Neural-network predictions (not calculations).

When amorphous La43Al40Ti9Si8 oxide is calculated with an ML model of a learned potential, the density (d) is 4.6 g/cm³.
We ran ML-HSE06 on a learned potential's paths on Zn migration by the interstitial mechanism in Zn2MnO4 (space group I41/acd) (charge: 2, path: the easiest) and found that its migration barrier is 0.3 eV.
We ran ML-r2SCAN+rVV10 with HSE06 band edges on Co(0001) in contact with BeAl2O4(100) and found that its n-SBH is 5.1 eV.
When Fm-3m CaSe(100) on P4/nmm ThOTe(001) is calculated with ML-r2SCAN+rVV10 with HSE06 band edges, the valence band lineup (CaSe measured from ThOTe) is 0.3 eV.
When Sn5S7 (space group C2/m, no. 12) (at 300 K) is calculated with ML-r2SCAN+rVV10, the kL (no isotope scattering) is 1.1 W/m·K.
When non-crystalline Si0.46Ca0.34B0.2O0.48N0.72 is calculated with ML-r2SCAN+rVV10 (remark: a learned potential made the glass), the mass per unit volume is 2.7 g/cm³.
We ran ML-r²SCAN on Ni6Cu4Zn3 (space group I4/mcm, no. 140) and found that its predicted energy band gap is 0.0 eV.
When BaSiSSe2 (space group Pnma, no. 62) is calculated with ML-r²SCAN, the bulk modulus K is 33 GPa.
We ran ML-r2SCAN+rVV10 on C17H17BrN2 (space group P-1) and found that its effective hole mass is 9 mₑ.
When Rb5V3Br12 (space group P-62m, no. 189) is calculated with ML-r2SCAN+rVV10, the plasma frequency ωp is 0.3 eV.
When BeNb2B4 (space group I-42m, no. 121) is calculated with ML-r²SCAN, the plasma frequency ωp is 4.3 eV.
When RbAs2S4 (space group P-4m2) is calculated with ML-r²SCAN, the predicted energy band gap is 1.8 eV.
When Sn-site Sb (SbSn) in SnGe3O8 (space group Immm, no. 71) is calculated with ML-HSE06 (remark: further charges may be stable), the trap level Et − Ev (+/0) is 3.3 eV.
We ran an ML model of the study of a defect (r2SCAN, against HSE06's band edges) on Zn-site Mn (MnZn) in CaZnOS (space group P63mc, no. 186) (remark: further charges may be stable) and found that its defect formation energy at mid-gap under the most favorable growth conditions is 0.3 eV.
When Zn2In2S5 (space group R3m, no. 160) (at 300 K) is calculated with ML-r2SCAN+rVV10, the kL (no isotope scattering) is 4 W/m·K.
We ran ML-r2SCAN+U on CrTeMo2O6 (space group R3) (remark: without LO-TO splitting) and found that its highest phonon wavenumber at q = 0 (without LO–TO splitting) is 685 cm^-1.
We ran ML-r²SCAN on the (001) surface of Ta2Ga4Ni3Pd (space group Cmmm) and found that its work function φ is 4.5 eV.
We ran ML-r2SCAN with HSE06 band edges on ZrAl3 on top of Ga2AsP(110) (remark: this method failed a lab check) and found that its n-SBH is 0.9 eV.
We ran ML-r2SCAN+rVV10 with HSE06 band edges on Sb-site As (AsSb) in SbOF (space group Pnma, no. 62) (remark: further charges may be stable) and found that its trap level Et − Ev (+/0) is 0.7 eV.
When 2L-Zn3In2S6 is calculated with ML-r2SCAN+rVV10 (remark: this method failed a lab check), the work of separation is 0.50 J m-2.
When CsTi2(PO4)3 (space group R-3c) (at 300 K) is calculated with ML-r²SCAN, the kL (no isotope scattering) is 2.4 W/m·K.
When amorphous As83La17 oxide is calculated with ML-r²SCAN (remark: a learned potential made the glass), the predicted gap with tail states is 3.4 eV.
We ran ML-HSE06 on Cu-site In (InCu) in AgCuZnSnSe4 (space group I-4, no. 82) (remark: further charges may be stable) and found that its trap level Et − Ev (+/0) is 0.7 eV.
We ran ML-r²SCAN on Ba10Y15Cr4Mo6C35 (space group Pnnm, no. 58) and found that its G-modulus is 55 GPa.